{"formula": "CsTmHgS3", "sg": "Cmcm, no. 63", "case": "neutral S-site vacancy (V_S), under sulfur-rich conditions", "xc": "ML-r2SCAN", "formation energy [eV]": 1.68}
{"formula": "LiTaBi4TeO13", "sg": "Cm, no. 8", "case": "neutral O-site vacancy (V_O), under oxygen-rich conditions", "xc": "ML-r2SCAN", "formation energy [eV]": 0.67}
{"formula": "Cd8CeTi7O24", "sg": "I4mm, no. 107", "case": "neutral Cd-site vacancy (V_Cd), under cadmium-rich conditions", "xc": "ML-r2SCAN", "formation energy [eV]": 4.57}
{"formula": "Mg2PtSn2", "sg": "C2/m, no. 12", "case": "neutral Mg-site vacancy (V_Mg), under magnesium-rich conditions", "xc": "ML-r2SCAN", "formation energy [eV]": 1.03}